These calculated values have been blurred a little, so none is exact

Hf0.5Zr0.5O2 in hafnia's polar orthorhombic form, with Hf and Zr in alternate (001) planes, complex of Ga replacing a Hf atom and Ta at a Hf site
functional: approximate HSE06
E_B (neutral): 4.15 eV

cubic In2O3, 1NN complex of C occupying one O site with Zr on the In sublattice
functional: approximate HSE06
remark: C_O–Zr_In(+2) has rearranged away from the named sites
defect-pair binding energy for C_O(+2) + Zr_In(+1) + e⁻ → C_O–Zr_In(+2): -0.22 eV

zinc-blende ZnSe, Li on Zn's site next to a vacancy of Se
functional: approximate HSE06
complex binding energy for total charge +1: 0.89 eV

α-Al2O3, substitutional Ca on the Al sublattice next to Ge on the Al site
functional: approximate HSE06
remark: some electrons of Ca_Al–Ge_Al(-3) may be the host's own
charge-conserving binding energy for Ca_Al(-1) + Ge_Al(-2) → Ca_Al–Ge_Al(-3): -0.4 eV

2H-AlN, C on N's site next to Ca on Al's site
functional: approximate HSE06
defect-pair binding energy for C_N(0) + Ca_Al(-1) → C_N–Ca_Al(-1): 1.03 eV

diamond cubic Si (space group Fd-3m), Ga on Si's site next to P on Si's site
functional: approximate HSE06
defect-pair binding energy for Ga_Si(-1) + P_Si(+1) → Ga_Si–P_Si(0): -0.14 eV

InGaZnO4 (space group P2/m), N on O's site next to a vacancy of O, an ordered alloy
functional: approximate HSE06
binding energy for N_O(-1) + v_O(+2) → N_O–v_O(+1): 0.64 eV

C-type Y2O3, Ge_Y-N_O pair
functional: approximate HSE06
binding energy of the pair in charge state +1: 0.82 eV